formula & space group & theory & elastic constant (C44) [GPa] \\
\hline
Ba8YAl3Ag16O32 & Fm-3m & ML-r²SCAN & 38.0 \\
Ag$_{2}$MgS$_{2}$ & P2$_{1}$/c, no. 14 & ML-r²SCAN & 18.8 \\
BaRh2Cr2 & I4/mmm & ML-r²SCAN & 29.7 \\
SrRh$_{2}$Si$_{2}$ & P2$_{1}$/c, no. 14 & ML-r²SCAN & 61.4 \\
Mg4RuIrBi2 & P-6m2 & ML-r²SCAN & 27.6 \\
La$_{3}$VSe$_{4}$ & Cmmm, no. 65 & ML-r2SCAN+rVV10 & 25.4 \\
Sc2Cr4Te3O9F6 & P-1 & ML-r2SCAN+U & 39.2 \\
KCaNi$_{4}$P$_{4}$ & P4/mmm, no. 123 & ML-r²SCAN & 44.0 \\
Ca2YAg & P21/m & ML-r²SCAN & 17.4 \\
NiIn$_{5}$ & Cmmm, no. 65 & ML-r²SCAN & 13.7 \\
Sc$_{5}$Ga$_{4}$Au & P4/mmm, no. 123 & ML-r²SCAN & 65.2 \\
SbC$_{2}$N$_{3}$ & P3$_{1}$21, no. 152 & ML-r2SCAN+rVV10 & 10.5 \\
SrRuBr$_{6}$ & P1, no. 1 & ML-r²SCAN & 9.5 \\
Nb$_{2}$V$_{3}$Cr & R$\bar{3}$m, no. 166 & ML-r²SCAN & 69.4 \\
MgMnPd2Pt4 & R-3m & ML-r²SCAN & 59.4 \\
Be$_{6}$Ir(CN$_{2}$)$_{2}$N$_{3}$ & P2$_{1}$2$_{1}$2, no. 18 & ML-r²SCAN & 108.0 \\
AgIn(SO4)2 & P4/mmm & ML-r²SCAN & 20.7 \\
CoTi$_{2}$(PO$_{4}$)$_{3}$ & C2, no. 5 & ML-r2SCAN+U & 57.7 \\
CaLaIr$_{2}$Al & Imm2, no. 44 & ML-r²SCAN & 25.2 \\
Dy$_{2}$YScV$_{4}$O$_{16}$ & I$\bar{4}$m2, no. 119 & ML-r²SCAN & 44.6 \\
potassium sulfate & Fddd, no. 70 & ML-r²SCAN & 13.3 \\
HfVNi$_{6}$P$_{6}$ & Cmc2$_{1}$, no. 36 & ML-r²SCAN & 78.7 \\
Ni2OS & Cmm2 & ML-r²SCAN & 22.9 \\
BaNiCuAs2 & I4/mmm & ML-r²SCAN & 38.6 \\
Y6Sb2As3S & Pbcm & ML-r2SCAN+rVV10 & 58.1 \\
Co6ZnGe & P4/mmm & ML-r²SCAN & 128.5 \\
Hf$_{2}$LaAg$_{3}$ & P4/mmm, no. 123 & ML-r²SCAN & 40.4 \\
K$_{2}$Y$_{2}$IrO$_{7}$ & R$\bar{3}$c, no. 167 & ML-r²SCAN & 43.1 \\
CsCo$_{3}$O$_{6}$ & C2/m, no. 12 & ML-r²SCAN & 3.0 \\
Nd$_{9}$Bi$_{3}$As$_{3}$PRu$_{12}$ & Fm$\bar{3}$m, no. 225 & ML-r²SCAN & 45.6 \\
Cu$_{6}$GaAl & P4/mmm, no. 123 & ML-r²SCAN & 93.0 \\
Sr₃Cd₄ReRhO₁₂ & P2₁/m & ML-r²SCAN & 48.0 \\